Wherever a method is named below, the value is a machine-learned estimate of what it would give, not a calculation or measurement. Some random noise has been added.

For a system consisting of the first-neighbour pair formed by the S_O substitutional defect and the Hf interstitial in monoclinic HfO2, the ML-HSE06 pair binding energy (neutral charge states, negative if unbound) is 0.6 eV.
Going by ML-HSE06, the complex binding energy (sum of the two neutral formation energies minus that of the neutral pair) for a pair of adjacent defects in silicon comprising the Sc interstitial and an extra Au atom between lattice sites should be 1.5 eV.
The defect-pair binding energy (all species neutral, positive for attraction) for the first-neighbour pair formed by a single Zn interstitial and substitutional Ni on the In site in In2O3 (Ia-3), according to ML-HSE06, is 1.59 eV.
In ML-r2SCAN, the work of separation associated with an interface holding 13.1 S atoms per square nanometre between Nb(110) and rutile-type MgF2(101) (remark: not checked against measurements) is 0.0 J/m2.
According to ML-r2SCAN, the dopant segregation energy for the Cl interstitial in the interfacial region of Au (fcc)/Si(110) (remark: an idealized interface) equals -2.3 eV.
The ML-HSE06 data give the pairwise binding energy for the S-on-O substitution and As at a site normally held by O side by side in bixbyite Y2O3 (remark: all defects neutral) as 0.70 eV.
The predicted relaxed film-substrate work of separation for an overlayer of W(110) on Co-ended CoSi(111) (FeSi structure) with 13.1 B atoms per square nanometre at the buried interface (remark: this method has passed no lab check, and failed one on pairs that react), using ML-r2SCAN+rVV10, is 3.8 J/m2.
For a defect pair in bulk 2H-WSe2 with interstitial Nb next to F on the Se sublattice, the binding energy (separated minus paired, all defects neutral) expected from ML-HSE06 is 2.6 eV.
Modelling a vacancy with three Ga and one P on neighbouring lattice sites in Ge (Fd-3m) with ML-HSE06, one finds that the total neutral-cluster binding energy is about 2.78 eV.
Entry for Pd occupying one Si site next to interstitial Na in silicon: ML-HSE06 binding energy (neutral pair relative to its separate neutral parts, positive if bound) = about 1.7 eV.
The interfacial segregation energy (energy at the preferred interface site, taking the semiconductor interior as zero) for one Na atom in an interstitial position at an interface site in the Sn/SiGe(110) stack (remark: an idealized interface), according to ML-r2SCAN, is about -0.93 eV.
Within ML-r2SCAN, the interfacial segregation energy (energy at the preferred interface site, taking the semiconductor interior as zero) for an interface between NbB and Si(001) containing Ga on a host lattice site (remark: an idealized interface) comes to -1.22 eV.
The ML-r2SCAN functional places the interface segregation energy (lowest-energy interface site minus semiconductor bulk site) for the B-on-Si substitution at the interface between NiSi2 and Si(110) (remark: an idealized interface) at -0.7 eV.
For the nearest-neighbour pair of Ca substituting for Mo and a single Pt atom replacing Mo in bulk 2H-MoS2 (remark: all defects neutral), the pairwise binding energy expected from ML-HSE06 is about 0.76 eV.
Within ML-r2SCAN, the segregation energy for the Zr5Ge3/Si(111) interface with substitutional P (remark: an idealized interface) comes to about -0.94 eV.
Estimated binding energy (cost of moving the two defects far apart, all species neutral) for one Ta atom in place of a host Ga atom directly beside the Sb-on-As substitution in GaAs (ML-HSE06): 0.51 eV.
Note that the ML-r2SCAN+rVV10 relaxed separation work (lower of the values for leaving the impurity on the film or on the substrate) for Ga(010) on polar orthorhombic hafnia-type ZrO2(110) with 10.8 atoms of O per square nanometre trapped beneath the film (remark: this method failed a lab check: a work of adhesion's change between two substrates) is 2.2 J/m2.
Turning to α-Al2O3 with a single Mn atom replacing Al sitting right next to a vacancy left by a missing O atom, the ML-HSE06 pairing energy (isolated neutral defects minus neutral pair, positive if bound) amounts to about 1.1 eV.
